Surrogate-model predictions

When Lu at a site normally held by Hf paired with the Fe-on-Hf substitution at nearest-neighbour distance in HfO2 in Pca21 is calculated with ML-estimated HSE06 (remark: shallow levels aren't counted), the E_C − ε(+1/0) is 5.45 eV.
When the As_O-K_i complex in α-quartz SiO2 is calculated with estimated HSE06 (remark: shallow levels aren't counted), the 0/-2 level, VBM-referenced is 7.16 eV.
When carbon in place of one silicon atom paired with a platinum atom occupying a carbon site in 4H-SiC is calculated with ML-estimated HSE06 (remark: shallow levels aren't counted), the (+1/0) level measured from the valence band maximum is 1.56 eV.
We ran ML-estimated HSE06 on a vacant carbon site next to a N_i interstitial in C in Fd-3m and found that its binding energy for v_C(0) + N_i(+1) → v_C–N_i(+1) is 6.43 eV.
When interstitial Lu atoms in the +1 charge state in zinc-blende ZnTe is calculated with ML-r2SCAN, the migration barrier is 1.37 eV.
When F at an interstitial site and Ta occupying one Ge site side by side in rutile GeO2 is calculated with ML-estimated HSE06, the binding energy (positive if they attract) (Ta_Ge(+1) + F_i(-1) → Ta_Ge–F_i(0)) is 0.86 eV.
We ran ML-estimated r2SCAN on interstitial Fe carrying total charge 0 in θ-Al2O3 and found that its migration barrier is 0.18 eV.
When the first-neighbour pair formed by one Na atom in an interstitial position and the C_i defect in silicon is calculated with ML-HSE06 (remark: shallow levels aren't counted), the transition level above valence band (0/-1) is 1.09 eV.